Surrogate-model predictions

compound  theory  remark  work of separation [J/m²]
P63/mmc Nb2AlC(10-10) on R-3m Sr2NBr(10-14)  estimated r²SCAN+rVV10  this method failed a lab check: work of separation  1.1
cubic cobalt aluminide (100)/orthorhombic strontium stannate (010)  estimated r²SCAN+rVV10  this method failed a lab check: work of separation  3.6
orthorhombic Pd3S (111)/bcc niobium (110)  estimated r²SCAN+rVV10  -  4.1
Fm-3m Rh2P(100) on Pnma NiSi(001)  estimated r²SCAN+rVV10  -  4.8
tetragonal copper dialuminide (110)/L10 platinum manganese (001)  estimated r²SCAN+rVV10  -  3.6
B2 ErMg (100)/tetragonal Si3Ge (110) [diamond structure (100)]  estimated r²SCAN+rVV10  this method failed a lab check: work of separation  3.5
hexagonal Pt2Ge (10-11)/orthorhombic Ba2ZnAs2 (010)  estimated r²SCAN+rVV10  this method failed a lab check: work of separation  1.7
hexagonal vanadium diboride (10-11)/orthorhombic vanadium monoboride (001)  estimated r²SCAN+rVV10  -  7